Crystal  Theory  Interface energy [J/m²]
Ir/AlSb (001) metal-semiconductor junction  ML-r2SCAN  -0.26
ZrAs/GaN (10-10) metal-semiconductor junction  ML-r2SCAN  0.72
W/Cd2SeTe (001) metal-semiconductor junction  ML-r2SCAN  1.91
Pd3P/O-terminated diamond (001) metal-semiconductor junction  ML-r2SCAN  -0.62
YSn3/AlN (0001) metal-semiconductor junction  ML-r2SCAN  1.13
CuAl2 on Cd2SeTe(001)  ML-r2SCAN  0.67
WB/Cd2SeTe (001) metal-semiconductor junction  ML-r2SCAN  1.90
VPd3/CdS (0001) metal-semiconductor junction  ML-r2SCAN  0.64
Pt5Ga3/InAs (001) metal-semiconductor junction  ML-r2SCAN  0.63
FeGe/c-BN (110) metal-semiconductor junction  ML-r2SCAN  3.96
FeB4/InGaAs2 (110) metal-semiconductor junction  ML-r2SCAN  1.76
Rh3Se8/BP (001) metal-semiconductor junction  ML-r2SCAN  0.94
TiSi on AlN(000-1)  ML-r2SCAN  2.26
YPt3 on GaN(000-1)  ML-r2SCAN  1.03
Tl on β-Ga2O3(-201)  ML-r2SCAN  1.00
RhTe/Ge (110) metal-semiconductor junction  ML-r2SCAN  0.17
ErAu2/InAs (110) metal-semiconductor junction  ML-r2SCAN  0.32
TiRu/GaN (10-10) metal-semiconductor junction  ML-r2SCAN  1.36
Sc5Si3/c-BN (001) metal-semiconductor junction  ML-r2SCAN  2.57
ZrGe on AlGaAs2(001)  ML-r2SCAN  0.52
ZrZn2/CdZnTe2 (001) metal-semiconductor junction  ML-r2SCAN  0.42
PtIn2/H-terminated diamond (110) metal-semiconductor junction  ML-r2SCAN  0.06
YGa2/F-terminated diamond (111) metal-semiconductor junction  ML-r2SCAN  -4.75
Ta2B/AlGaAs2 (001) metal-semiconductor junction  ML-r2SCAN  1.40
PtGe/InAlAs2 (001) metal-semiconductor junction  ML-r2SCAN  0.63
C49-TiSi2/H-terminated diamond (111) metal-semiconductor junction  ML-r2SCAN  0.59
Zr2Rh/InAlAs2 (001) metal-semiconductor junction  ML-r2SCAN  -0.26
Y/O-terminated diamond (001) metal-semiconductor junction  ML-r2SCAN  -7.06
CoSi/CdZnTe2 (001) metal-semiconductor junction  ML-r2SCAN  1.83
MoB on InGaP2(001)  ML-r2SCAN  1.54
Ta5B6/CdTe (001) metal-semiconductor junction  ML-r2SCAN  1.75
FePt/ZnO (000-1) metal-semiconductor junction  ML-r2SCAN  1.83